Estimates, from a fitted model

compound | ML-estimated band gap energy [eV]
Gd₁.₄Sc₀.₆Se₃ = 1.0
NaGa(NO₃)₄ = 4.5
Li₂SnGeTe₄ = 0.59
BiSF0.9I0.1 = 1.6
CaCuSi₀.₁₅Ge₁.₈₅O₆ = 3.1
cubic Rb₂SnH₆ (Fm3̄m, #225) = 3.4
Pr₂CS₂N₂ = 3.0
Ca₅Si₂P₆ = 1.6
Y₂V₂NO₉ = 3.0
BaSn₀.₉₉Sb₀.₀₁O₃ = 3.2
Cs₂RuCl₆ = 1.7
CaNb₂V₂O₁₁ = 2.2
Ga₀.₈In₀.₂Al₂N₃ = 4.5
Li₂Ca₃(SeO₃)₄ = 5.2
Rb₁.₆K₀.₄AgPS₄ = 2.7
Ca₅B₅H₆ClO₁₅ = 6.7
Ba₃Cr₃ClO₁₀ = 1.9
SiPCo = 0.56
YbEu₂In₂FeO₉ = 2.7
VSe₃ = 0.51
K₂Zn₀.₁₈Hg₂.₈₂Ge₂S₈ = 2.7
Ge₂RuO₄ = 2.2
P21 K0.9Tl0.1YGeS4 = 3.0
Bi₁.₈In₀.₂S₃ = 1.2